Estimates for ideal, clean interfaces

crystal & method & remark & W$_{sep}$ [J/m^2] \\
\hline
P63/mmc Er(10-11) on Fm-3m HfO2(111) & ML-predicted r2SCAN+rVV10 & this method failed a lab check: work of separation & 2.15 \\
P213 RhSi(100) on P63/m Nb3S4(10-10) & ML-predicted r2SCAN+rVV10 & - & 1.78 \\
film of SrRuO$_3$(010) on La$_2$Sn$_2$O$_7$(100) & ML-predicted r2SCAN+rVV10 & this method failed a lab check: work of separation & 1.96 \\
film of LaPt$_2$(111) on Ba$_3$V$_2$O$_8$(0001) & ML-predicted r2SCAN+rVV10 & this method failed a lab check: work of separation & 1.75 \\
film of ZrRh$_3$(110) on TaS$_2$(0001) & ML-predicted r2SCAN+rVV10 & - & 2.27 \\
film of LaPb$_3$(111) on Si(111) & ML-predicted r2SCAN+rVV10 & this method failed a lab check: work of separation & 2 \\
film of CuAu(110) on Ag(100) & ML-predicted r2SCAN+rVV10 & - & 2.45 \\
film of Ti$_5$Se$_4$(110) on PdGe(101) & ML-predicted r2SCAN+rVV10 & - & 1.5 \\
film of HfRu(110) on Ru$_2$B$_3$(10$\bar{1}$1) & ML-predicted r2SCAN+rVV10 & - & 4.84 \\
film of ThP(100) on Sn(100) & ML-predicted r2SCAN+rVV10 & - & 1.35 \\
W(110)/rhombohedral MoB2-structured MoB$_2$(01$\bar{1}$2) & ML-predicted r2SCAN+rVV10 & this method has passed no lab check, and failed one on pairs that react & 4.45 \\
film of ErSb(100) on IrGe$_4$(10$\bar{1}$1) & ML-predicted r2SCAN+rVV10 & - & 1.47 \\